README: all listed values are machine-learned estimates of what the stated method would give and should not be cited as calculations or measurements. Some random noise has been added.

In surrogate r2SCAN, the interfacial segregation energy (energy at the preferred interface site, taking the semiconductor interior as zero) associated with interstitial Hf in the interfacial region of Ga/Si(001) (remark: an idealized interface) is -3.0 eV.
If you need the minimum segregation energy (interface minus semiconductor interior, at the most favourable site) for Se on a host lattice site in the interfacial region of IrGe/SiGe(110) (remark: an idealized interface), surrogate r2SCAN gives -1.95 eV.
What does surrogate r2SCAN give for the dopant segregation energy of an extra Zn atom between lattice sites placed at the Ga (α-gallium)-on-Si(001) interface (remark: an idealized interface)? -1.6 eV.
Evaluating the bulk-to-interface segregation energy for the N interstitial located at the Ge(111)/Sc boundary (remark: an idealized interface) with surrogate r2SCAN gives -4.65 eV.
For the interface segregation energy (referenced to the dopant inside the semiconductor, negative if the best interface site attracts it) of an interstitial Hf atom in the interfacial region of PtSi/Ge(110) (remark: an idealized interface), surrogate r2SCAN yields -3.3 eV.
Method: surrogate r2SCAN; property: interfacial segregation energy; structure: the Y/Ge(111) interface with an interstitial Cu atom (remark: an idealized interface); value: -2.37 eV.
For one Sb atom in place of a host Si atom at the Si(111) face beneath a layer of Au (remark: an idealized interface), the segregation energy (best interface site versus semiconductor bulk, negative values favour pile-up) expected from surrogate r2SCAN is -1.1 eV.
As for a single Na interstitial at the buried interface of Sn-covered SiGe(110) (remark: an idealized interface), the bulk-to-interface transfer energy (dopant energy at the best interface site minus that in the semiconductor) with surrogate r2SCAN comes out at -1.3 eV.
Surrogate r2SCAN predicts the best-site segregation energy (interface minus semiconductor interior) for the Cu_i defect sitting between the MgGa2 film and the Si(111) surface (remark: an idealized interface) to be about -1.63 eV.
For the Ag interstitial at an interface site in the Sb (arsenic type)/Si(001) stack (remark: an idealized interface), the interfacial dopant segregation energy expected from surrogate r2SCAN is -2.95 eV.
With the surrogate r2SCAN functional, the segregation energy (negative when the best interface site is more stable than a site inside the semiconductor) for the TaSi2/Ge(110) interface with B at an interstitial site (remark: an idealized interface) works out to -3.22 eV.
Modelling a single N interstitial at the Si(001) face beneath a layer of amorphous CaO (remark: an idealized interface; a learned potential made the glass) with surrogate r2SCAN, one finds that the interface segregation energy is -1.6 eV.
The surrogate r2SCAN segregation energy for the Mg_Si substitutional defect at the junction of Zn and Si(111) (remark: an idealized interface) is -1.4 eV.
